* Cu2ZnGeSe4 (I-42m), Mg on Cu's site: ML-r²SCAN with HSE06 band edges (remark: further charges may be stable) transition level above valence band (+1/0) 0.80 eV
* Ca$_{3}$SiO (Imma, no. 74), H at an interstitial site: ML-HSE06 (remark: further charges may be stable) transition level above valence band (+1/0) 0.55 eV
* Na$_{3}$BP$_{2}$ (P2$_{1}$/c, no. 14), S at the P position: ML-r²SCAN with HSE06 band edges (remark: further charges may be stable) transition level above valence band (+1/0) 1.66 eV
* RhRuTaO$_{6}$ (P4$_{2}$nm, no. 102), antisite Rh on the Ta sublattice: ML-HSE06 (remark: further charges may be stable) transition level above valence band (+1/0) 0.11 eV